Formula, Symmetry, Case, Functional, Remark, Result
Fe3Nb2C4, C2/m, -, ML-DFT-r2SCAN, without LO-TO splitting, highest optical phonon frequency at Γ 769 cm⁻¹
KGd2H2Te2, R-3m, (0001) surface plane, ML-DFT-r2SCAN, -, surface energy γ 0.4 J m-2
Sr3Ta2VO9, P-3m1, -, ML-r²SCAN+U, -, effective mass (holes) 2.3 mₑ
VTi2, Immm, "neutral vanadium vacancy (Vac_V), vanadium-rich environment", ML-DFT-r2SCAN, -, energy of formation 2.1 eV
"amorphous aluminum titanium oxynitride (Ti/(Al+Ti) = 0.22, N/(N+O) = 0.09)", -, -, ML-r²SCAN+rVV10, a learned potential made the glass, mass density ρ_m 3.4 g/cm³
amorphous In0.54Sn0.29Ge0.17O1.73, -, -, ML-DFT-r2SCAN, a learned potential made the glass, ε(0) 15
Pd2Ga on SiGe(110), -, -, ML-r²SCAN with HSE06 band edges, this method failed a lab check, Φ_Bn 0.7 eV
In0.375Al0.4375Ga0.1875As/Hg0.1875Cd0.8125S interface on a (001) InP substrate, -, -, ML-HSE06 + spin-orbit coupling, this method failed a lab check, conduction band offset of Hg0.1875Cd0.8125S with respect to In0.375Al0.4375Ga0.1875As -0.6 eV
AgNbO3/SrTiO3 interface on a (001) BaSn0.5Ge0.5O3 substrate, -, -, an ML model of a dielectric-dependent hybrid + spin-orbit coupling, this method failed a lab check, conduction band offset of SrTiO3 with respect to AgNbO3 0.6 eV
Ti2AlC(0001) (P6_3/mmc)/CsPbBr3(010) (Pnma) junction, -, -, ML-r²SCAN+rVV10, this method failed a lab check, ideal work of separation 2.2 J m-2
bilayer CaBr2, -, -, ML-r²SCAN+rVV10, this method failed a lab check, W_sep 0.17 J m-2
CaSc2Si3O10, P-1, -, ML-r²SCAN+rVV10, -, G 66 GPa
NaBiO3, Pn-3, (111) surface plane, ML-DFT-r2SCAN, -, surface energy γ 0.8 J m-2
AgInSnS4, Imma, "Sn vacancy (VSn), under the most favorable growth conditions for the defect", ML-r²SCAN with HSE06 band edges, further charges may be stable, defect formation energy E^f for a mid-gap Fermi level 2.3 eV
AcLa3Ga4O12, Pnma, "(011) surface plane, from the bulk band edges", ML-DFT-r2SCAN, -, ionization energy 6.0 eV
La2MgSiO6, R-3, Ti-for-La substitution (TiLa), ML-DD-RSH-CAM, further charges may be stable, (+1/0) donor level above the valence band 3.8 eV
La2Sr2O5 deposited on GaN, -, -, ML-r²SCAN with hybrid band edges, a learned potential made the glass; this method failed a lab check, conduction band discontinuity (barrier for electrons) 1.4 eV
Cs3AlP2, P-1, -, ML-r²SCAN+rVV10, -, average electron effective mass 0.4 mₑ
Lu2OSe2, Pnma, temperature: 300, ML-DFT-r2SCAN, -, "directionally averaged lattice thermal conductivity κ_l at 300 K for a monoisotopic composition (Peierls–Boltzmann equation, r2SCAN) 2.9 W m-1 K-1"
Sr3LiGe3, C2/m, -, ML-r²SCAN+rVV10, -, G 30 GPa
GdMg5, Cmmm, -, ML-DFT-r2SCAN, -, K_0 40 GPa
"CdCl2(0001) (R-3m)/Cu(111) (Fm-3m) junction, lattice match 2", -, -, ML-r²SCAN+rVV10, this method failed a lab check, ideal work of separation 0.5 J m-2
InGaN2, I-42d, Sn on In's site, ML-DFT-HSE06, further charges may be stable, (+1/0) donor level above the valence band 1.5 eV
Sr2GeSiN4, Pnma, (210) surface, ML-DFT-r2SCAN, -, ionization energy 3.8 eV
I4/mcm Ni2B(101) on I-42m Cu2ZnGeSe4(101), -, -, ML-r²SCAN+rVV10 with HSE06 band edges, this method failed a lab check, Φ_Bn 0.2 eV
"amorphous silicon aluminum zirconium oxynitride (Al/(Si+Al+Zr) = 0.19, Zr/(Si+Al+Zr) = 0.13, N/(N+O) = 0.3)", -, -, ML-DFT-r2SCAN, a learned potential made the glass, ε(0) 8
SrCd2S3, R-3m, -, ML-DFT-r2SCAN, -, r2SCAN high-frequency relative permittivity 6.1
ordered Mg0.5Zn0.5Se, Cm, Cr-for-Mg substitution (CrMg), ML-r²SCAN+rVV10 with HSE06 band edges, further charges may be stable, (+1/0) donor level above the valence band 0.9 eV
ordered Hf0.75Ti0.25C, Pm-3m, (100) surface plane, an ML model of the study of adsorption in HSE06+D4 (starting from r²SCAN's structures), -, HSE06+D4 adsorption energy of hydrogen -0.8 eV
K2SnBr8, C2/m, -, ML-DFT-r2SCAN, without LO-TO splitting, highest optical phonon frequency at Γ 243 cm⁻¹
V(110) (Im-3m)/ZnCN2(110) (I-42d) Schottky contact, -, -, ML-r²SCAN+rVV10 with HSE06 band edges, this method failed a lab check, Φ_Bn 2.1 eV
amorphous Sb26Ge17Se34S23, -, -, ML-r²SCAN with HSE06's shift, a learned potential made the glass; this method failed a lab check, estimated Tauc gap energy E_T 1.4 eV